Crystal & Space group & System & Method & Remark & E(1+/0) - E_VBM [eV] \\
\hline
HfSnF8 & P21/m & V on Hf's site & ML-HSE06 & further charges may be stable & 1.98 \\
Ga3AlN4 & Cm & Te on N's site & ML-HSE06 & further charges may be stable & 3.59 \\
rhombohedral ordered ZnSe0.25S0.75 & R3m & gadolinium substitutional on zinc (GdZn) & ML-r2SCAN with HSE06 band edges & further charges may be stable; 4f levels left out & 2.71 \\
C19H20O & Cmc21 & N on O's site & ML-r2SCAN+rVV10 with HSE06 band edges & further charges may be stable & 0.01 \\
hexagonal ordered W0.875Mo0.125Se2 & P-6m2 & arsenic substitutional on selenium (AsSe) & ML-r2SCAN+rVV10 with HSE06 band edges & further charges may be stable & 0.01 \\
orthorhombic In2SnO5 & Cmcm & zirconium substitutional on indium (ZrIn) & ML-HSE06 & further charges may be stable & 2.88 \\
LiInSnP2S & Pca21 & S vacancy & ML-HSE06 & further charges may be stable & 0.46 \\
triclinic ordered Ge0.3125Si0.6875 & P1 & antimony substitutional on germanium (SbGe) & ML-DD-RSH-CAM & further charges may be stable & 1.04 \\